CrAsS4 in I41md, No. 109 by ML-r²SCAN+U shifted to the HSE06 gap → refractive index at 589 nm (across c) 3.67
BaOsBr6 in R-3m, No. 166 by ML-r²SCAN+rVV10 shifted to the HSE06 gap → refractive index at 589 nm (across c) 2.35